| Crystal | Functional | Remark | Result |
|---|---|---|---|
| In0.125Al0.875As/GaSb heterojunction on InAs(110) | ML-HSE06 with spin–orbit coupling | this method failed a lab check | electron barrier from In0.125Al0.875As into GaSb 0.3 eV |
| InAs0.6875P0.3125/Al0.875Ga0.125Sb heterojunction on Al0.875Ga0.125Sb(110) | ML-HSE06 with spin–orbit coupling | this method failed a lab check | electron barrier from InAs0.6875P0.3125 into Al0.875Ga0.125Sb 1.4 eV |
| GaAs0.9375P0.0625/ZnS heterojunction on Ge(110) | ML-HSE06 with spin–orbit coupling | this method failed a lab check | electron barrier from GaAs0.9375P0.0625 into ZnS 0.0 eV |
| In0.4375Ga0.5625As/In0.25Al0.75As0.875P0.125 heterojunction on GaAs(001) | ML-HSE06 with spin–orbit coupling | this method failed a lab check | electron barrier from In0.4375Ga0.5625As into In0.25Al0.75As0.875P0.125 0.5 eV |
| GaAs/Al0.25Ga0.75P on GaAs0.0625P0.9375(001) | ML-HSE06 with spin–orbit coupling | this method failed a lab check | electron barrier from GaAs into Al0.25Ga0.75P -0.1 eV |
| Si0.125Ge0.875/Ge heterojunction on Si0.28125Ge0.71875(110) | ML-HSE06 with spin–orbit coupling | this method failed a lab check | electron barrier from Si0.125Ge0.875 into Ge 0.0 eV |
| GaSb/GaAs heterojunction on GaAs(001) | ML-HSE06 with spin–orbit coupling | this method failed a lab check | electron barrier from GaSb into GaAs -0.2 eV |
| Ge0.96875Sn0.03125/AlAs0.75Sb0.25 heterojunction on GaAs0.375P0.625(001) | ML-HSE06 with spin–orbit coupling | this method failed a lab check | electron barrier from Ge0.96875Sn0.03125 into AlAs0.75Sb0.25 -0.3 eV |
| Zn0.25Cd0.5Mg0.25Te/Hg0.625Zn0.375Te on CdTe(001) | ML-HSE06 with spin–orbit coupling | this method failed a lab check | electron barrier from Zn0.25Cd0.5Mg0.25Te into Hg0.625Zn0.375Te -0.9 eV |
| Zn0.5Cd0.5Se/AlAs0.4375Sb0.5625 on InAs(001) | ML-HSE06 with spin–orbit coupling | this method failed a lab check | electron barrier from Zn0.5Cd0.5Se into AlAs0.4375Sb0.5625 0.8 eV |
| In0.5Ga0.5As0.625Sb0.375/In0.4375Ga0.5625As0.3125Sb0.6875 heterojunction on In0.25Al0.75As(001) | ML-HSE06 with spin–orbit coupling | this method failed a lab check | electron barrier from In0.5Ga0.5As0.625Sb0.375 into In0.4375Ga0.5625As0.3125Sb0.6875 0.2 eV |
| In0.75Al0.25As/In0.625Al0.375As heterojunction on InP(001) | ML-HSE06 with spin–orbit coupling | this method failed a lab check | electron barrier from In0.75Al0.25As into In0.625Al0.375As 0.2 eV |